Estimates, from a fitted model

# ML-estimated C12 [GPa]; ML-estimated compression modulus [GPa]; ML-estimated melting point [K]
Hg<sub>0.99</sub>Pd<sub>0.01</sub>Te is 40.5, 42.5, 902
Tb<sub>6</sub>Si<sub>6</sub>Ru<sub>2</sub>O<sub>25</sub> is 89, 161, 1924
Al<sub>2</sub>Hf<sub>2</sub>O<sub>7</sub> is 131, 215, 2318
Pd<sub>0.1</sub>Rh<sub>0.9</sub> is 154, 252, 2009
PbS<sub>2</sub> (lead(IV) sulfide) is 57, 56, 1021
Mg0.14Ir0.86O2 [P42/mnm] is 229, 274, 1745
Sc<sub>0.9</sub>La<sub>0.1</sub> is 38.4, 53, 1568
Au<sub>0.85</sub>Pd<sub>0.15</sub> is 163, 175, 1291
PdC (palladium monocarbide) is 162, 170, 1426
AlAsF<sub>8</sub> is 8.1, 16.2, 413
LiZn<sub>13</sub> is 36.8, 71, 800
V<sub>0.7</sub>Al<sub>0.3</sub> is 103, 145, 1698
cubic Sr<sub>0.9</sub>La<sub>0.1</sub>TiO<sub>3</sub> [Pm-3m, cubic] is 106, 169, 2234
Y<sub>2</sub>Te<sub>2.1</sub>O<sub>0.9</sub> is 37.1, 55, 1791
Ce<sub>0.87</sub>Nd<sub>0.13</sub>O<sub>1.875</sub> is 111, 190, 2666
Zr<sub>3</sub>Mn<sub>6</sub>Ga<sub>2</sub> is 64, 123, 1608